Au₃Ru₃Si₁₂VW in P4/mmm by ML-r2SCAN => ΔE_f -0.25 eV/atom
KTaO3/LaInO3 on SrTiO3(001) by an ML model of a dielectric-dependent hybrid + SOC (remark: this method failed a lab check) => valence band offset ΔE_v (positive if lower in LaInO₃) -0.41 eV
BaGdB3C3 in Cmce by ML-r2SCAN => estimated E_gap 0.00 eV
Ga₀.₇₅Al₀.₂₅As/ZnTe₀.₁₈₇₅Se₀.₈₁₂₅ on AlAs₀.₆Sb₀.₄(001) by ML-HSE06 + SOC (remark: this method failed a lab check) => valence band offset ΔE_v (positive if lower in ZnSe₀.₈₁₂₅Te₀.₁₈₇₅) 0.57 eV